Machine-learning estimates for real and hypothetical materials.

- As2CaNi2 (I4/mmm, no. 139), Ca_Ni + Ni_Ca antisite pair, charge: 0: ML-DFT-r2SCAN formation energy of a close antisite pair 3.89 eV
- CrNb2Se4 (C2/m): ML-DFT-r2SCAN orientation-averaged linear expansion coefficient α(300 K) 11.6 ×10⁻⁶ K⁻¹
- c-BN(110) covered by C49-TiSi2: ML-r2SCAN with HSE06 band edges (remark: this method failed a lab check) n-type barrier height 2.92 eV
- AgAs2O8Ti (Cmmm, no. 65): ML-DFT-r2SCAN elastic shear modulus 84 GPa
- Cu2GeO4 (Pbam): ML-r2SCAN+U elastic shear modulus 71 GPa
- Al2GeSb2 (P-421m, no. 113): ML-r2SCAN+rVV10 (remark: without LO-TO splitting) highest-frequency Γ mode without LO–TO splitting 357 cm⁻¹
- film of orthorhombic AlInN2(110) [wurtzite (10-10)] on tetragonal BaTiO3(110): ML-r2SCAN+rVV10 (remark: this method failed a lab check) ideal work of separation (W_sep) 1.52 J m-2
- BeN4Sb2 (C2/m, no. 12): ML-r2SCAN+rVV10 electron band mass 0.34 m₀
- RbSi8 (Fddd, no. 70): ML-DFT-r2SCAN free-carrier plasma frequency 2.96 eV
- ZnO(0001) covered by GdSi: ML-r2SCAN with HSE06 band edges (remark: this method failed a lab check; 4f levels left out) n-type barrier height -0.67 eV
- RuAl(110) on top of ZnO(10−10) (wurtzite type): ML-r2SCAN+rVV10 with HSE06 band edges n-type barrier height -0.01 eV
- SrSn0.75Ge0.25O3–Y0.5Bi0.5ScO3 heterointerface, pseudomorphic on YScO3(001): an ML model of a dielectric-dependent hybrid + SOC (remark: this method failed a lab check) valence band offset of SrSn0.75Ge0.25O3 with respect to Y0.5Bi0.5ScO3 -1.58 eV
- MgCd2Se2S (Cmc21), In on Cd's site: ML-DD-RSH-CAM (remark: further charges may be stable) ε(0/+) − Ev 3.06 eV
- LaNd7O12 (C2/c), (011) surface: ML-DFT-r2SCAN (remark: 4f levels left out) ionization potential 5.21 eV
- Mo3Pt on an amorphous ZrO2 substrate, with 4.5 O/nm² at the interface: ML-DFT-r2SCAN (remark: a learned potential made the glass; this method failed a lab check) EWF 4.47 eV
- amorphous Ge58Ga32Sc10 oxynitride with 30% N: ML-DFT-r2SCAN (remark: a learned potential made the glass) estimated Eg (with band tails) 2.74 eV
- MgBe4Se2S3 (P3m1), at 300 K: ML-DFT-r2SCAN isotopically pure lattice thermal conductivity 36 W/mK
- HgSe2Zn (P-4m2, no. 115), Pt at an interstitial site: an ML model of the study of a defect (r2SCAN+rVV10, against HSE06's band edges) (remark: further charges may be stable) defect formation energy at mid-gap under the most favorable growth conditions 1.90 eV
- C9H14N2O7 (P21): ML-r2SCAN+rVV10 heat of formation -0.53 eV atom⁻¹
- FeLa3Pt8 (R3m, no. 160): ML-DFT-r2SCAN free-carrier plasma frequency 2.60 eV
- CsF6HHg (Cm, no. 8): ML-DFT-r2SCAN total (electronic + ionic) dielectric constant 7.1
- Ni9B3C (P4/mmm): ML-DFT-r2SCAN elastic shear modulus 93 GPa
- Au2Mn (Fm-3m): ML-DFT-r2SCAN heat of formation -0.22 eV atom⁻¹
- ClFRa (P4/nmm, no. 129), (100) surface: ML-DFT-r2SCAN surface formation energy 0.41 J m-2